Sn3Sr7O2 (Cmmm); ML-r2SCAN; DOS at E_F 0.27 per eV per atom
Ir5Sc3 (Amm2); ML-r2SCAN; DOS at E_F 0.62 per eV per atom
Ga3Pd4CuSr2 (P-4m2); ML-r2SCAN; DOS at E_F 0.44 per eV per atom
Ru5WTi4 (P4/mmm); ML-r2SCAN; DOS at E_F 0.43 per eV per atom
Al7Hf (Fm-3m); ML-r2SCAN; DOS at E_F 0.50 per eV per atom
PdIrNi11 (C222); ML-r2SCAN; DOS at E_F 1.2 per eV per atom
Ga4PdIr2Sr (R-3m); ML-r2SCAN; DOS at E_F 0.38 per eV per atom
GaSnV6 (Amm2); ML-r2SCAN; DOS at E_F 0.65 per eV per atom
AlZn2Rh4Zr (P4/mmm); ML-r2SCAN; DOS at E_F 0.21 per eV per atom
Ba2La6ON (Fm-3m); ML-r2SCAN; DOS at E_F 0.9 per eV per atom
AgCuSc3 (Cmcm); ML-r2SCAN; DOS at E_F 0.68 per eV per atom
Pd6CrMg (P4/mmm); ML-r2SCAN; DOS at E_F 1.0 per eV per atom
Ni4LaSi (Cmmm); ML-r2SCAN; DOS at E_F 0.65 per eV per atom
AlZnAgIr (P4mm); ML-r2SCAN; DOS at E_F 0.22 per eV per atom
ScY2Se3 (Immm); ML-r2SCAN+rVV10; DOS at E_F 0.52 per eV per atom
Sr3CuAuSi2 (Imm2); ML-r2SCAN; DOS at E_F 0.43 per eV per atom